Crystal  Space group  Theory  Remark  Result
YLa2Sb3  I4/mmm, No. 139  ML-r2SCAN+rVV10  -  modulus of rigidity (G) 35 GPa
NiZrSe5  P21/m  ML-r2SCAN+rVV10  without LO-TO splitting  highest phonon wavenumber at q = 0 (without LO–TO splitting) 302 cm⁻¹